Surrogate-model predictions (not simulated directly)

When Pt$_{2}$AgCa [No. 123] is calculated with ML-DFT-r2SCAN, the mean acoustic wave velocity is 2.2 km s⁻¹.

We ran ML-r2SCAN+U on Mg$_{3}$V$_{3}$Sn$_{2}$F$_{17}$ [No. 163] and found that its mean acoustic wave velocity is 2.9 km s⁻¹.

We ran ML-DFT-r2SCAN on TiRh$_{5}$Te$_{8}$ [No. 216] and found that its mean acoustic wave velocity is 2.1 km s⁻¹.

When BaY$_{2}$Zn$_{9}$ [No. 99] is calculated with ML-DFT-r2SCAN, the mean acoustic wave velocity is 2.4 km s⁻¹.

We ran ML-r2SCAN+rVV10 on CNa$_{8}$CuN$_{2}$O$_{5}$V$_{2}$ [No. 15] and found that its mean acoustic wave velocity is 3.6 km s⁻¹.

When CaGeWO$_{6}$ [No. 163] is calculated with ML-DFT-r2SCAN, the mean acoustic wave velocity is 3.4 km s⁻¹.

When MgF2 [P41212] is calculated with ML-DFT-r2SCAN, the mean acoustic wave velocity is 4.0 km s⁻¹.

We ran ML-DFT-r2SCAN on Mn [No. 229] and found that its mean acoustic wave velocity is 3.1 km s⁻¹.

When Pd$_{2}$Ir$_{2}$Zn$_{7}$ [No. 2] is calculated with ML-DFT-r2SCAN, the mean acoustic wave velocity is 2.4 km s⁻¹.

When ZrO(C$_{2}$O$_{4}$) [No. 15] is calculated with ML-r2SCAN+rVV10, the mean acoustic wave velocity is 3.4 km s⁻¹.

When Ta4NbW3 [Pmmm] is calculated with ML-DFT-r2SCAN, the mean acoustic wave velocity is 2.2 km s⁻¹.

We ran ML-DFT-r2SCAN on LaFeCa$_{2}$Sc$_{4}$ [No. 164] and found that its mean acoustic wave velocity is 2.5 km s⁻¹.

When Pd$_{8}$PtBi$_{2}$ [No. 71] is calculated with ML-DFT-r2SCAN, the mean acoustic wave velocity is 1.9 km s⁻¹.

We ran ML-DFT-r2SCAN on AgPdTi$_{2}$S$_{4}$ [No. 164] and found that its mean acoustic wave velocity is 2.8 km s⁻¹.

We ran ML-DFT-r2SCAN on V$_{6}$NbW$_{5}$ [No. 71] and found that its mean acoustic wave velocity is 2.2 km s⁻¹.

When ScBiPd$_{2}$ [No. 6] is calculated with ML-DFT-r2SCAN, the mean acoustic wave velocity is 1.9 km s⁻¹.